Task: estimate the ML-r²SCAN+rVV10 result for monoclinic La8Ta7VO32 (P2).
Answer: estimated band gap 3.2 eV

Q: What does ML-r²SCAN+rVV10 give for cubic Mg7GeSe2S6 (Fm-3m)?
A: The estimated band gap is 2.1 eV.

Task: estimate the ML-r2SCAN result for rhombohedral CaCr3Si3SnOs (R-3).
Answer: estimated band gap 0.0 eV

Q: What does ML-r2SCAN give for hexagonal Hf3MnAl3Zn2 (P-62m)?
A: The estimated band gap is 0.0 eV.

Task: estimate the ML-r²SCAN+rVV10 result for C16H14NSbO2 (Pc).
Answer: estimated band gap 2.9 eV

Task: estimate the ML-r2SCAN result for monoclinic K2ZrO3 (C2/m).
Answer: estimated band gap 4.7 eV

Q: What does ML-r²SCAN+rVV10 give for orthorhombic Ga12Te3As4S9 (C222_1)?
A: The estimated band gap is 1.5 eV.

Task: estimate the ML-r²SCAN+rVV10 result for Cu4MgO3 (Ima2).
Answer: estimated band gap 0.4 eV

Task: estimate the ML-r²SCAN+D4 result for rhombohedral Gd2SeBr2 (R-3m).
Answer: estimated band gap 0.0 eV

Q: What does ML-r²SCAN+rVV10 give for monoclinic K3Fe2S11 (C2/c)?
A: The estimated band gap is 1.1 eV.

Q: What does ML-r²SCAN+rVV10 give for C14H18BrNO4S (P21)?
A: The estimated band gap is 4.1 eV.

Q: What does ML-r2SCAN give for monoclinic Ni2Pd (P2/m)?
A: The estimated band gap is 0.0 eV.